Neural-network predictions for materials that may not exist (not simulated directly):

tetragonal CaMgAu4O8 (#82)
functional: ML-r2SCANh
remark: without LO-TO splitting
highest optical phonon frequency at Γ: 671 cm^-1

trigonal NaLiB2C2 (#143)
functional: ML-r2SCAN
remark: without LO-TO splitting
highest optical phonon frequency at Γ: 1208 cm^-1

rhombohedral CoSb3S8 (#166)
functional: ML-r2SCAN+rVV10
remark: without LO-TO splitting
highest optical phonon frequency at Γ: 346 cm^-1

rhombohedral TiCO3 (#148)
functional: ML-r2SCANh
remark: without LO-TO splitting
highest optical phonon frequency at Γ: 1447 cm^-1

triclinic Li3(AsO4)2·4H2O (#2)
functional: ML-r2SCAN
remark: without LO-TO splitting
highest optical phonon frequency at Γ: 3775 cm^-1

monoclinic Ra3Ca2MgOs3O18 (#13)
functional: ML-r2SCAN
remark: without LO-TO splitting
highest optical phonon frequency at Γ: 859 cm^-1

monoclinic La2ThS3O2 (#15)
functional: ML-r2SCAN
remark: without LO-TO splitting
highest optical phonon frequency at Γ: 497 cm^-1

orthorhombic La2ZnO4 (#62)
functional: ML-r2SCAN
remark: without LO-TO splitting
highest optical phonon frequency at Γ: 659 cm^-1